None of the values below was calculated or measured; each is a machine-learned estimate of what the named method would yield. Some random noise has been added.

The estimated r2SCAN+rVV10 relaxed work of separation (impurity left on the energetically preferred surface) for Co(0001) deposited over Cl impurities at 8.1e14 cm⁻² on N-ended MoN(11-20) (δ-MoN structure) (remark: this method has passed no lab check, and failed one on pairs that react) is about 0.68 J/m2.
Question: For the Al-on-Si substitution sitting between the Zr film and the Si(111) surface (remark: an idealized interface), what is the interface segregation energy in estimated r2SCAN? Answer: -1.4 eV.
Note that the estimated r2SCAN film-substrate work of separation (including relaxation, with the impurity remaining on the surface where it is more stable) for a film of Rh(111) on rutile-type IrO2(110) with an amount of P equivalent to 0.70 ML at the interface (remark: not checked against measurements) is 2.0 J/m².
Result for the Rh(001)/baddeleyite-type HfO2(-111) interface with 1.1e15 atoms/cm² of S (remark: this method failed a lab check: a work of adhesion's change between two substrates), estimated r2SCAN+rVV10 level, work of separation: 0.4 J/m².
Modelling the nearest-neighbour pair of H occupying one N site and an extra Li atom between lattice sites in cubic BN (remark: all defects neutral) with estimated HSE06, one finds that the pairwise binding energy is 3.87 eV.
Note that the estimated HSE06 binding energy (neutral pair relative to its separate neutral parts, positive if bound) for a pair of adjacent defects in GeO2 (P3121) comprising Bi at a site normally held by O and Sb at a site normally held by O is 0.89 eV.
Estimated HSE06 pairing energy (isolated neutral defects minus neutral pair, positive if bound) for a single Ta interstitial paired with the H-on-O substitution at nearest-neighbour distance in SrTiO3: about 1.36 eV.
System: an interstitial Nb atom and substitutional H on the O site on neighbouring sites in InGaZnO4 (P2/m); functional: estimated HSE06; defect binding energy (pair and separate parts all uncharged, positive means bound): 0.7 eV.
The estimated r2SCAN functional places the segregation energy (negative when the best interface site is more stable than a site inside the semiconductor) for an extra Pt atom between lattice sites at the interface between Ni3Ge and Ge(110) (remark: an idealized interface) at -2.8 eV.
The value we adopt for the estimated HSE06 association energy (energy released on pairing, with all species neutral) of the C_i defect in the first coordination shell of a single Be atom replacing Si in Si is 2.47 eV.
Property: neutral complex binding energy; system: a vacancy on the W sublattice adjacent to C substituting for W in bulk 2H-WS2; estimated HSE06 value: 0.6 eV.
The estimated r2SCAN number for the work of adhesion (energy per area to part the interface into relaxed surfaces, leaving the impurity where the energy is lower) of an overlayer of Bi(0001) on wurtzite-type GaN(10-10) with a sheet density of 1.3e15 B atoms per cm² at the buried interface (remark: not checked against measurements) is about 0.6 J/m2.
In this work, the binding energy (energy released when two neutral defects form a neutral pair) for Ru at a site normally held by Ge in the first coordination shell of a single As atom replacing Ge in SiGe at the estimated HSE06 level is 1.2 eV.
Estimated binding energy for substitutional H on the Ge site and Ca on a host lattice site on neighbouring sites in germanium (remark: all defects neutral) (estimated HSE06): 2.4 eV.
The estimated r2SCAN prediction for the segregation energy per atom (most stable interface position minus a position inside the semiconductor) of interstitial Ag at the interface of Si(110) with an overlayer of HfGe2 (remark: an idealized interface) is -2.0 eV.
For a system consisting of B-ended ZrB2(0001) (aluminium diboride structure) covered first with O at a dose of 1.2e15 cm^-2 and then with Pb(111) (remark: not checked against measurements), the estimated r2SCAN relaxed interfacial work of separation is about 0.5 J/m².
